Machine-learning estimates, not calculations

Q: What does ML-predicted HSE06 hybrid DFT give for the W–Si complex (W_Al–Si_Al) in sapphire (Al₂O₃) (remark: shallow levels aren't counted)?
A: The (-/0) level relative to the valence band maximum is 6.55 eV.

Task: estimate the ML-predicted HSE06 hybrid DFT result for the Li–vacancy complex (Liᵢ–V_O) in α-quartz SiO₂ (remark: shallow levels aren't counted).
Answer: (+/3+) level relative to the valence band maximum 1.69 eV

Task: estimate the ML-HSE06 hybrid DFT result for the Zn–Ca complex (Zn_Zr–Ca_Zr) in monoclinic ZrO₂ (remark: shallow levels aren't counted).
Answer: (4-/2-) level relative to the valence band maximum 2.08 eV

Q: What does estimated HSE06 hybrid DFT give for the vacancy–Re complex (V_O–Re_Hf) in HfO₂ [Pca2₁] (remark: shallow levels aren't counted)?
A: The (5-/4-) level relative to the valence band maximum is 5.75 eV.

Q: What does ML-estimated HSE06 hybrid DFT give for the S–Re complex (S_C–Re_Si) in 4H-SiC (remark: shallow levels aren't counted)?
A: The (+/2+) level relative to the valence band maximum is 1.41 eV.

Q: What does ML-predicted HSE06 hybrid DFT give for the Na–Co complex (Naᵢ–Coᵢ) in diamond cubic Si [Fd3̄m] (remark: shallow levels aren't counted)?
A: The (+/2+) level relative to the valence band maximum is 0.71 eV.

Task: estimate the surrogate HSE06 hybrid DFT result for Zn on Ga's site next to interstitial Co in β-Ga2O3 [C2/m] (remark: shallow levels aren't counted).
Answer: (0/+) level relative to the valence band maximum 3.05 eV

Q: What does ML-HSE06 hybrid DFT give for W on C's site next to interstitial Cl in C [Fd-3m] (remark: shallow levels aren't counted)?
A: The (+/2+) level relative to the valence band maximum is 1.21 eV.